# Learned estimates of DFT results for real and hypothetical materials (not first-principles results)

amorphous As34Ge9Se44Te13 was studied in ML-r²SCAN+D3 (remark: a learned potential made the glass), where its predicted gap without tail states equals 1.51 eV. Within ML-r²SCAN and r²SCAN+rVV10, MgAu2SiS4 (I222) is found to have an optical dielectric constant of 5.55. Ti3AsS3 (P6_3/m, hexagonal) was studied in ML-PBEsol with spin–orbit coupling, where its ρ(300 K) equals 82 μΩ-cm. Fm-3m NaF(100) grown on C2/m In2Si2O7(010), lattice match 3 was studied in ML-r²SCAN+rVV10 (remark: this method failed a lab check), where its work of separation equals 0.88 J m⁻².